Pb(001)/WSi2(101) (molybdenum disilicide structure) was studied in ML-r²SCAN+rVV10 (remark: this method failed a lab check), where its interfacial work of separation equals 1.38 J m⁻².
Within ML-r²SCAN+rVV10, Ca(111) on MoSi2(110) (molybdenum disilicide structure) (remark: this method failed a lab check) is found to have an interfacial work of separation of 2.13 J m⁻².
Within ML-r²SCAN+rVV10, Ni(001)/V2C(110) (ζ-Fe2N structure) (remark: this method failed a lab check) is found to have an interfacial work of separation of 4.64 J m⁻².
Within ML-r²SCAN+rVV10, Au(111)/TiB(210) (FeB structure) (remark: this method failed a lab check) is found to have an interfacial work of separation of 3.13 J m⁻².
Within ML-r²SCAN+rVV10, Ru(0001)/CaMoO4(001) (scheelite structure) (remark: this method failed a lab check) is found to have an interfacial work of separation of 1.10 J m⁻².
Tl(0001)/YB6(111) (calcium hexaboride structure) was studied in ML-r²SCAN+rVV10 (remark: this method failed a lab check), where its interfacial work of separation equals 0.83 J m⁻².
Sb(0001)/Mo-terminated Mo2B(001) (CuAl2 structure) was studied in ML-r²SCAN+rVV10 (remark: this method failed a lab check), where its interfacial work of separation equals 2.26 J m⁻².
Within ML-r²SCAN+rVV10, Co(0001)/MoN(10−10) (δ-MoN structure) (remark: this method failed a lab check) is found to have an interfacial work of separation of 3.02 J m⁻².
Cu3Au(111)/Ta-terminated Ta2B(001) (CuAl2 structure) was studied in ML-r²SCAN+rVV10 (remark: this method failed a lab check), where its interfacial work of separation equals 4.07 J m⁻².
La(111)/ZnF2(110) (rutile structure) was studied in ML-r²SCAN+rVV10 (remark: this method failed a lab check), where its interfacial work of separation equals 2.00 J m⁻².
Cu3Au(111)/LaAlO3(11−20) (rhombohedral perovskite structure) was studied in ML-r²SCAN+rVV10 (remark: this method failed a lab check), where its interfacial work of separation equals 1.04 J m⁻².
Tl(0001) on KCl(110) (rock salt structure) was studied in ML-r²SCAN+rVV10 (remark: this method failed a lab check), where its interfacial work of separation equals 0.26 J m⁻².
Within ML-r²SCAN+rVV10, Ru(0001)/W2B(101) (CuAl2 structure) (remark: this method failed a lab check) is found to have an interfacial work of separation of 5.51 J m⁻².
Within ML-r²SCAN+rVV10, Pt(001)/LiGaO2(100) (β-NaFeO2 structure) (remark: this method failed a lab check) is found to have an interfacial work of separation of 2.01 J m⁻².
Ni(001)/Ta2Si(112) (CuAl2 structure) was studied in ML-r²SCAN+rVV10 (remark: this method failed a lab check), where its interfacial work of separation equals 4.79 J m⁻².
Within ML-r²SCAN+rVV10, La(111)/Mo2C(101) (ζ-Fe2N structure) (remark: this method failed a lab check) is found to have an interfacial work of separation of 3.30 J m⁻².
Within ML-r²SCAN+rVV10, Zr(0001)/TiO2(101) (anatase structure) (remark: this method failed a lab check) is found to have an interfacial work of separation of 2.64 J m⁻².
Within ML-r²SCAN+rVV10, Ag(111)/YSi(111) (CrB structure) (remark: this method failed a lab check) is found to have an interfacial work of separation of 1.87 J m⁻².
CoAl(110)/MoB(112) (α-MoB structure) was studied in ML-r²SCAN+rVV10 (remark: this method failed a lab check), where its interfacial work of separation equals 4.03 J m⁻².
Pt(001)/K-terminated KMgF3(001) (cubic perovskite structure) was studied in ML-r²SCAN+rVV10 (remark: this method failed a lab check), where its interfacial work of separation equals 0.40 J m⁻².
Within ML-r²SCAN+rVV10, Rh(111)/Ti-terminated Ti2SnC(0001) (211 MAX structure) (remark: this method failed a lab check) is found to have an interfacial work of separation of 6.11 J m⁻².
Within ML-r²SCAN+rVV10, Co(0001)/V2O5(001) (shcherbinaite structure) (remark: this method failed a lab check) is found to have an interfacial work of separation of 1.27 J m⁻².
Within ML-r²SCAN+rVV10, RuAl(110)/Sr2TiO4(001) (K2NiF4 structure) (remark: this method failed a lab check) is found to have an interfacial work of separation of 1.09 J m⁻².
CuAu(101)/Pt-terminated PtCoO2(0001) (delafossite structure) was studied in ML-r²SCAN+rVV10 (remark: this method failed a lab check), where its interfacial work of separation equals 4.29 J m⁻².
Pd(111)/TiO2(110) (rutile structure) was studied in ML-r²SCAN+rVV10 (remark: this method failed a lab check), where its interfacial work of separation equals 1.09 J m⁻².
Sb(0001)/YTaO4(−111) (M′-fergusonite structure) was studied in ML-r²SCAN+rVV10 (remark: this method failed a lab check), where its interfacial work of separation equals 0.33 J m⁻².
Na(110)/B-terminated TiB2(0001) (aluminium diboride structure) was studied in ML-r²SCAN+rVV10 (remark: this method failed a lab check), where its interfacial work of separation equals 2.43 J m⁻².
Within ML-r²SCAN+rVV10, CuZn(110)/BaO(110) (rock salt structure) (remark: this method failed a lab check) is found to have an interfacial work of separation of 1.12 J m⁻².
Ni(001)/Ti-terminated Ti2AlN(0001) (211 MAX structure) was studied in ML-r²SCAN+rVV10 (remark: this method failed a lab check), where its interfacial work of separation equals 5.79 J m⁻².
AgMg(110)/VN(110) (rock salt structure) was studied in ML-r²SCAN+rVV10 (remark: this method failed a lab check), where its interfacial work of separation equals 2.32 J m⁻².
Ir(111)/LaAlO3(10−14) (rhombohedral perovskite structure) was studied in ML-r²SCAN+rVV10 (remark: this method failed a lab check), where its interfacial work of separation equals 1.36 J m⁻².
Ru(0001) on ReB2(11−20) (rhenium diboride structure) was studied in ML-r²SCAN+rVV10 (remark: this method failed a lab check), where its interfacial work of separation equals 5.52 J m⁻².